# Neural-network predictions

ML-r2SCAN+rVV10 run on Ba2CdHfTe5 (Cmc21) finished: hole effective mass mh* = 0.7 mₑ
ML-r2SCAN+rVV10, averaged at 300 K run on KScMo12S26 (#174) finished: average hole effective mass = 2.5 mₑ
ML-r2SCAN+rVV10 run on CsRbSn2Sb2 (#156) finished: hole effective mass mh* = 0.30 mₑ
ML-r2SCAN+rVV10, averaged at 300 K run on monocalcium aluminate (#227) finished: average hole effective mass = 3.1 mₑ